Estimated by a model fitted to DFT

Crystal	Symmetry	Case	Theory	Remark	Result
zinc-blende GaSb	-	Hf–Zn complex (HfGa–ZnGa)	ML-HSE	-	complex binding energy (energy released on pairing) for neutral pair from neutral constituents 1.01 eV
4H-SiC	P63mc	Ca on C's site next to P on C's site	ML-predicted HSE	-	complex binding energy (energy released on pairing) for Ca(C)^{×} + P(C)^{•} ⇌ (Ca(C)-P(C))^{•} 0.34 eV
diamond cubic Si	-	S–Fe complex (S(Si)–Fe(i))	estimated HSE	-	complex binding energy (energy released on pairing) for Fermi energy at the conduction band edge 0.96 eV
alpha-Al2O3	R-3c	Li–Re complex (LiAl–ReAl)	estimated HSE	-	complex binding energy (energy released on pairing) for Li(Al)′ + Re(Al)^{•••} ⇌ (Li(Al)-Re(Al))^{••} 2.77 eV
zinc-blende InP	F-43m	Al on In's site next to Si on P's site	ML-predicted HSE	-	complex binding energy (energy released on pairing) for neutral pair from neutral constituents 0.06 eV
cubic Y2O3	Ia-3	Zr on Y's site next to interstitial Li	ML-estimated HSE	-	complex binding energy (energy released on pairing) for Zr(Y)′ + Li(i)^{•} ⇌ (Zr(Y)-Li(i))^{×} 0.65 eV
bulk 2H-MoS2	P63/mmc	Si(i) diffusion, q = +4	ML-predicted HSE	-	migration barrier 1.66 eV
polar orthorhombic HfO2	Pca21	La–vacancy complex (LaHf–VHf)	ML-HSE	-	complex binding energy (energy released on pairing) for Fermi energy at the conduction band edge -0.13 eV
rock-salt TiN	Fm-3m	migration of the Ni(N)–V(N) pair	ML-r²SCAN	-	migration barrier 3.51 eV
β-Ga2O3	C2/m	He(i) diffusion, q = 0	ML-predicted r²SCAN	-	migration barrier 0.45 eV
SnO2	P42/mnm	C migration by the vacancy mechanism, rutile, on O's site, paired with a vacancy of O, charge -2	ML-predicted r²SCAN	-	migration barrier 3.01 eV
GeO2	P42/mnm	Nb migration by the interstitial mechanism, rutile, charge +2	surrogate HSE	-	migration barrier 1.94 eV
zinc-blende ZnTe	F-43m	Mo(i) diffusion, q = 0	surrogate r²SCAN	-	migration barrier 0.98 eV
quartz (SiO2)	P3221	Cd–Ge complex (CdSi–GeSi)	ML-predicted HSE	shallow levels aren't counted	(1-/2-) level's depth below the conduction band minimum 4.83 eV
baddeleyite (ZrO2)	-	N–P complex (NO–PO)	surrogate HSE	shallow levels aren't counted	(4+/2+) level relative to the valence band maximum 2.47 eV
ZnGaInO4	P2/m	F–Mn complex (F(i)–Mn(i)), chemically ordered alloy	estimated HSE	shallow levels aren't counted	(3+/2+) level relative to the valence band maximum 0.58 eV
beta-Si3N4	P63/m	La–Zn complex (LaSi–ZnSi)	surrogate HSE	shallow levels aren't counted	(2-/3-) level relative to the valence band maximum 2.82 eV
cubic diamond (C)	-	Si–C complex (Si(C)–C(i))	estimated HSE	shallow levels aren't counted	(1-/2-) level's depth below the conduction band minimum 0.71 eV
2H-WS2	P63/mmc	Si on W's site next to interstitial Li	ML-predicted HSE	-	complex binding energy (energy released on pairing) for neutral pair from neutral constituents 1.84 eV
hexagonal BN	-	Cd–Si complex (CdB–SiB)	ML-estimated HSE	shallow levels aren't counted	(1-/2-) level relative to the valence band maximum 4.45 eV
cuprite Cu2O	Pn-3m	W(i) diffusion, q = +2	ML-estimated r²SCAN	-	migration barrier 0.91 eV
garnet Al5Y3O12	Ia-3d	W(i) diffusion, q = +4	estimated r²SCAN	-	migration barrier 1.76 eV
zinc-blende GaAs	-	Se–Ni complex (Se(As)–Ni(i))	ML-HSE	-	complex binding energy (energy released on pairing) for Fermi energy at mid-gap 0.04 eV
bixbyite In2O3	Ia-3	Mo(i) diffusion, q = +2	ML-estimated r²SCAN	-	migration barrier 1.65 eV